Estimated by a model fitted to DFT

At the ML-estimated HSE06 hybrid DFT level, Be replacing Hf paired with C replacing O (BeHf–CO) in hafnium oxide (HfO2) [Pca2_1, #29] (remark: shallow levels aren't counted) shows a charge-state transition level (4+/2+) under the CBM of 3.35 eV.

At the ML-HSE06 hybrid DFT level, Ga replacing C paired with an interstitial Cu atom (Ga(C)–Cu(i)) in 4H-silicon carbide (remark: shallow levels aren't counted) shows a charge-state transition level (+/0) under the CBM of 2.35 eV.